# Surrogate-model predictions for materials that may not exist

Compound  Space group  Case  Functional  Result
BaCaH4  P42/mnm  -  ML-r2SCAN  r2SCAN gap without the coupling 2.54 eV
Rb2SnSbH  P21/m  -  ML-r²SCAN+rVV10 shifted to the HSE06 gap  birefringence at long wavelengths 0.72
Sr2ScHg3As4  I41/amd, #141  -  ML-r2SCAN  least unscreened plasma energy over polarisations 0.99 eV
KYSiS4  P21, #4  -  ML-r2SCAN  refractive index 2.06
In4H12Cl2FeO4  P21/c, #14  -  ML-r²SCAN+rVV10 and HSE06  strongest infrared line 2653 cm-1
Tl4O(CO3)  P21, #4  -  ML-r2SCAN  hole mass (along c) 2.44 m_e
CeYH2F4  P-6m2, #187  -  ML-r²SCAN+rVV10  distance to the next valence band of its spin 0.101 eV
Fr2NaPuI6  Fm-3m  -  ML-r²SCAN+U+rVV10  largest spin moment within a sphere 4.77 μB
Ca2As3Sb3O14  R-3m, #166  for T = 300 K  ML-r2SCAN  four phonon percent of heat carrying phonons scattering 18.5
Zr4MgN5  I4, #79  -  ML-r2SCAN  lowest plasmon 2.5 eV
CaZrTeO6  P-31c, #163  -  ML-r2SCAN  mean longitudinal polar phonon 65.8 meV
BaRh10Bi  Pmmm, #47  -  ML-r2SCAN  daylight through a 10 nm film 17.2 %